compound; symmetry; theory; result
Cs2NaScF6; No. 166; ML-HSE06 hybrid DFT; ion-clamped dielectric constant 2.17
PbCo2(HPO3)3; No. 8; ML-HSE06, on the structure from r2SCAN+U; ion-clamped dielectric constant 3.19
BaSr2ZnO4; No. 5; ML-HSE06, on the structure from r2SCAN; ion-clamped dielectric constant 3.59
SmBO3; Cm; ML-r2SCAN meta-GGA; electronic contribution to the dielectric constant from r2SCAN 3.39
Na3PaO4; Pmn21; ML-r2SCANh; ion-clamped dielectric constant 2.93
Na4WS2O11; No. 2; ML-HSE06 hybrid DFT; ion-clamped dielectric constant 2.44
CoAuTeO6; No. 102; ML-r2SCAN+U; ion-clamped dielectric constant 8.1
Sr3MgOs2O9; P63mc; ML-r2SCAN meta-GGA; electronic contribution to the dielectric constant from r2SCAN 5.52
KPbRhCl6; No. 163; ML-r2SCAN and r2SCAN+rVV10; ion-clamped dielectric constant 3.47
Ti2O2(SeO3); Aem2; ML-r2SCAN meta-GGA; ion-clamped dielectric constant 5.23
Na2Sr2Th3N6; No. 166; ML-r2SCAN meta-GGA; electronic contribution to the dielectric constant from r2SCAN 6.21
SrP; No. 189; ML-r2SCAN and r2SCAN+rVV10; ion-clamped dielectric constant 6.65